Estimated by a model fitted to DFT

compound & system & method & remark & E(+1/0) - E$_{VBM}$ [eV] \\
\hline
ferroelectric orthorhombic HfO$_2$ & interstitial N paired with a Re-for-Hf substitution & ML-predicted HSE06 & shallow levels aren't counted & 2.87 \\